{"compound": "Nb₆Ca₈Ba₄O₂₇", "space_group": "No. 7", "system": "vacancy on the Nb sublattice", "method": "ML-hybrid DFT (HSE06)", "remark": "further charges may be stable", "(+/0) thermodynamic transition level above the valence band edge [eV]": 1.1}